Formula & Space group & Theory & Remark & Estimated energy gap [eV] \\
\hline
Ca2Ge9Sb4N24O26 & P21/c & ML-evGW0 & - & 5.82 \\
SrNdNb2O3N3 & P1 & ML-HSE & 4f levels left out & 2.33 \\
trigonal Ra₆BaIr₂Te₂ & P3̄m1, #164 & ML-HSE & - & 0.00 \\
Sr3Al2O6 & R32 & ML-HSE & - & 5.08 \\
rhombohedral MgSeO₄·2H₂O & R3, #146 & ML-HSE & - & 6.14 \\
monoclinic Sr₂LaLi₅S₆ & C2/m, #12 & ML-HSE & - & 3.40 \\
trigonal barium zinc oxysulfide (BaZnOS) & P3m1, #156 & ML-HSE & - & 3.49 \\
Te2CrO7 & Pmn21 & ML-HSE06+D3 & - & 2.94 \\